Machine-learning estimates for known or invented materials (not calculations).

- PdCu8 (space group I4/mmm): ML-DFT (r2SCAN) electron-phonon resistivity at 300 K 2.36 μΩ·cm
- CsK3Ag2As2 (space group Pm), Ba on Cs's site: ML-r2SCAN with HSE06 band edges (remark: further charges may be stable) (−/0) charge transition level above the VBM 1.76 eV
- Cu4SrO3 (space group P-1, No. 2): ML-hybrid DFT (HSE06) clamped-ion dielectric permittivity ε(∞) 5.04
- VPt/3C-SiC (110) Schottky contact: ML-r2SCAN with HSE06 band edges (remark: this method failed a lab check) electron injection barrier 0.66 eV